Formula; Symmetry; Case; Method; Remark; Result
Sr₂HfSi₈O₂₀; I422, tetragonal; oxygen vacancy (VO), growth conditions giving the lowest defect formation energy; ML-r²SCAN with HSE06 band edges; further charges may be stable; defect formation enthalpy with the Fermi energy at midgap 1.12 eV
hexagonal WS₂(0001) covered by MAX-phase Zr₂InN(0001); -; -; ML-r²SCAN+rVV10; this method failed a lab check; work of separation per unit area 2.00 J/m^2
Rb₂LaNpSe₄; P1̄, triclinic; -; ML-HSE06 with spin-orbit coupling where it matters, averaged at 300 K, over all directions; -; direction-averaged hole mass from HSE06 1.58 m_0
In₀.₆₂₅Ga₀.₃₇₅As₀.₆₈₇₅P₀.₃₁₂₅/In₀.₈₇₅Al₀.₁₂₅As₀.₅₆₂₅P₀.₄₃₇₅ on In₀.₉₃₇₅Ga₀.₀₆₂₅P(001); -; -; ML-HSE06+SOC; this method failed a lab check; valence band offset ΔEv (positive if lower in In₀.₈₇₅Al₀.₁₂₅As₀.₅₆₂₅P₀.₄₃₇₅) 0.07 eV
Mg2Al5InCO13; R-3; (0001) surface; ML-r2SCAN; -; surface formation energy 1.38 J/m^2
(112̄6) Zr₃TaFe₈ surface; R3m, rhombohedral; -; ML-r2SCAN; -; surface formation energy 2.57 J/m^2
amorphous Sb45As5Se50; -; -; ML-r²SCAN+D3; a learned potential made the glass; predicted band gap excluding tail states 1.30 eV
InP/ZnS₁₋ₓTeₓ (x = 0.5625) on Zn₀.₈₇₅Cd₀.₁₂₅Se(001); -; -; ML-HSE06+SOC; this method failed a lab check; conduction band offset ΔEc (positive if lower in InP) 0.69 eV
InₓAl₁₋ₓAs (x = 0.1875)/InₓAl₁₋ₓAs (x = 0.3125) on In₀.₂₅Ga₀.₇₅As(001); -; -; ML-HSE06+SOC; this method failed a lab check; valence band offset ΔEv (positive if lower in In₀.₃₁₂₅Al₀.₆₈₇₅As) -0.11 eV
PaCuGe; P6₃/mmc, hexagonal; -; ML-r2SCAN; -; E_form -0.43 eV per atom
La₄Al₃FeAg₃Au; Cmcm, orthorhombic; -; ML-r2SCAN; -; predicted Eg 0.00 eV
HgₓCd₁₋ₓS (x = 0.0625)/InₓAl₁₋ₓP (x = 0.3125) on In₀.₂₅Ga₀.₇₅As(110); -; -; ML-HSE06+SOC; this method failed a lab check; valence band offset ΔEv (positive if lower in In₀.₃₁₂₅Al₀.₆₈₇₅P) -0.69 eV